Machine-learning estimates, not calculations

## P63/mmc AuSn(0001) on Pm-3m LaPd3(111)
ML-r²SCAN+rVV10 results
work of separation: 2.28 J/m²

## cubic HfRu(110) on a cubic RbCl(110) substrate
ML-r²SCAN+rVV10 results
remark: this method failed a lab check: work of separation
work of separation: 0.55 J/m²

## trigonal Zr5Te6(11-20) on a cubic BeTe(110) substrate
ML-r²SCAN+rVV10 results
remark: this method failed a lab check: work of separation
work of separation: 0.59 J/m²

## Pm-3m BaNbO3(100) on Pm-3m NdCd(100)
ML-r²SCAN+rVV10 results
work of separation: 2.19 J/m²